* amorphous Mg30.4Hf13O56.5: ML-r2SCAN+rVV10 (remark: a learned potential made the glass) density 5.59 g/cm³
* CaIn/a-HfO2 interface: ML-r²SCAN (remark: a learned potential made the glass) unrelaxed work of separation 2.50 J/m²
* CaSnSe3 (R-3): ML-r²SCAN (remark: without LO-TO splitting) highest zone-center phonon 247 cm⁻¹
* rhombohedral CoSBr (R3m): ML-HSE06+D3 (remark: without LO-TO splitting) highest zone-center phonon 407 cm⁻¹
* strontium in platinum at 700 K: ML-r²SCAN free energy of segregation to grain boundaries -1.48 eV
* Na8Mg7Tl16CdF48 (Fm-3m): ML-r²SCAN formation energy -2.76 eV per atom
* Ag2MgSnSe4 (C2/c): ML-r2SCAN+D4 bulk modulus 48.3 GPa
* LaTaON2 (Pmc21), (001) surface: ML-RPBE adsorption energy of O by RPBE 0.89 eV
* ZnB2O4 (Fd-3m), O migration by the vacancy mechanism, charge: -2, path: the easiest: ML-r2SCAN on a learned potential's paths migration barrier 1.40 eV
* cubic MgFeCr4O8 (F-43m): ML-r²SCAN electronic permittivity by r2SCAN 5.15
* SrY2TiS6 (C2/m): ML-r2SCAN+rVV10 formation energy -2.15 eV per atom
* KBiO2 (R-3m), K vacancy, in the growth that favours it most: ML-r2SCAN+rVV10 with HSE06 band edges (remark: further charges may be stable) formation energy with Fermi level in mid gap 0.05 eV
* tetragonal Nb2Co2InSb (I-42d): ML-r²SCAN (remark: without LO-TO splitting) highest zone-center phonon 277 cm⁻¹
* tetragonal Cs4Ag2N9Cl3 (P4/mbm): ML-r2SCAN+rVV10 formation energy -0.60 eV per atom
* hexagonal Al (P6/mmm), dilute Au solute: ML-r²SCAN heat of solution from its element -0.40 eV
* AlNbO4 (20-1) grown on AlInP2 (100) [zincblende (110)]: ML-r2SCAN+rVV10 with HSE06 band edges valence offset (film less substrate) -2.18 eV
* Ga4GeS4 (C2/m), (010) surface: ML-r2SCAN+rVV10 ionization energy 5.83 eV
* monoclinic Ti3IrGa2 (C2/c): ML-GGA-PBEsol phonon-limited resistivity at 300 K 119 μΩ cm
* amorphous Y26.2Li8.6P6.1O59: ML-r2SCAN with HSE06's shift (remark: a learned potential made the glass; this method failed a lab check) estimated Tauc gap 5.62 eV
* trigonal Cs2KCrI6 (P-3m1): ML-HSE estimated band gap 2.15 eV
* GdScWO6 (P321): ML-BEEF-vdW estimated band gap 3.24 eV
* rhombohedral HgSi4(AsO4)6 (R-3): ML-r²SCAN shear modulus 51 GPa
* AgHgSI (Pbam): ML-r2SCAN+rVV10 bulk modulus 28.5 GPa
* tetragonal K5LaBi4Te10 (I41/a): ML-r2SCAN+rVV10 shear modulus 17.5 GPa